Machine-learning estimates, not calculations

Q: What does ML-predicted HSE06 give for a C interstitial paired with an O_i interstitial in θ-Al2O3 (remark: shallow levels aren't counted)?
A: The +2/+1 ionization level above the VBM is 1.33 eV.

Task: estimate the estimated HSE06 result for Ta on B's site next to a vacancy of N in BN [F-43m] (remark: shallow levels aren't counted).
Answer: ε(+2/+1) above the valence band maximum 2.09 eV

Task: estimate the ML-estimated HSE06 result for a single Cu atom replacing Hf and Mo on the Hf sublattice on neighbouring sites in polar orthorhombic HfO2 (remark: shallow levels aren't counted).
Answer: -3/-4 level relative to the VBM 4.97 eV

Task: estimate the ML-HSE06 result for a complex of substitutional C on the Y site and interstitial Cl at nearest-neighbour separation in bixbyite Y2O3 (remark: shallow levels aren't counted).
Answer: E(+2/+1) − E_VBM 1.83 eV